{"formula": "Sc12Re3Ni2Ru2", "sg": "P-43m", "case": "(221) surface", "xc": "ML-r²SCAN", "vacuum work function [eV]": 3.20}
{"formula": "Sc7As3", "sg": "P63mc", "case": "(10-10) surface", "xc": "ML-RPBE", "E_ad of H using RPBE [eV]": -1.22}
{"formula": "PbZr0.75Sn0.25O3/PbHfO3 on NdScO3(001)", "xc": "an ML model of a dielectric-dependent hybrid with spin–orbit coupling", "remark": "this method failed a lab check", "hole barrier from PbZr0.75Sn0.25O3 into PbHfO3 [eV]": -0.08}
{"formula": "amorphous Cr71Ti23Al6 oxide", "xc": "ML-r2SCAN+rVV10", "remark": "a learned potential made the glass", "formation energy per atom [eV atom⁻¹]": -2.37}
{"formula": "monoclinic CoGeS3", "sg": "Cc", "xc": "ML-r²SCAN", "m_e* [m₀]": 3.7}
{"formula": "a-GeSiSbTeSe (atomic ratio Ge:Si:Sb:Te:Se = 18:16:13:15:38)", "xc": "ML-r2SCAN+D3", "remark": "a learned potential made the glass", "estimated E_g (without band tails) [eV]": 1.44}
{"formula": "Zn(0001) on top of orthorhombic perovskite-structured NaTaO3(001)", "xc": "ML-r2SCAN+rVV10", "remark": "this method failed a lab check", "W_sep [J/m²]": 0.53}
{"formula": "rhombohedral InSbTeSe2", "sg": "R3m", "xc": "ML-r2SCAN+rVV10", "direction-averaged phonon thermal conductivity of the isotopically pure crystal at 300 K from the Boltzmann transport equation with r2SCAN [W/(m K)]": 1.13}
{"formula": "hexagonal Lu3BeCrTe7", "sg": "P63", "xc": "ML-r2SCAN and HSE06", "static relative permittivity": 17.0}
{"formula": "orthorhombic Bi2O3", "sg": "Pccn", "case": "Sn replacing Bi (SnBi)", "xc": "ML-HSE", "remark": "further charges may be stable", "transition level ε(+/0) measured from the VBM [eV]": 1.82}
{"formula": "monoclinic Sb4IrRuO10(112) surface", "sg": "C2/c", "xc": "ML-r2SCAN+rVV10", "vacuum work function [eV]": 5.03}
{"formula": "tetragonal Y2CrO6", "sg": "P42/mnm", "xc": "ML-r2SCAN and HSE06", "static relative permittivity": 46.5}